Learned estimates of DFT results for known or invented materials

Formula	Space group	Functional	mh* [m0]
Na4IrSbO6	C2, #5	ML-DFT (r2SCAN)	8.8
Cs2YBiTe4	P2/m, #10	ML-r2SCAN+rVV10	0.78
Si4P6Pt3C2O30	Cm	ML-DFT (r2SCAN)	9.0
MgZrOsSn	P2_13, #198	ML-DFT (r2SCAN)	0.98
TlZnBO4	R3m, #160	ML-DFT (r2SCAN)	2.42
Ag3PaO4(O2)	P21/c	ML-DFT (r2SCAN)	3.5
C11H11FO5Zn	Pm, #6	ML-r2SCAN+rVV10	6.2
Ca3Cr2Re4O14	C2/c, #15	ML-r2SCAN+U	5.1
TlRe(SO4)2	P-1, #2	ML-DFT (r2SCAN)	11.2
Fe(HSeO3)2·2H2O	P2_1/c, #14	ML-r2SCAN+rVV10	31.4
BTiF7	P2_1/c, #14	ML-DFT (r2SCAN)	27.2
Sc(O2)(PO4)	P2_1/c, #14	ML-DFT (r2SCAN)	7.6
CuTeSeI	P2_1/c, #14	ML-r2SCAN+rVV10	1.99
AlInCuNi3Pt2O11	C222, #21	ML-r2SCAN+U	4.2
LiAg3Ta4O12	I-42m, #121	ML-DFT (r2SCAN)	3.5
H22PbSN15	Pnma, #62	ML-r2SCAN+rVV10	6.8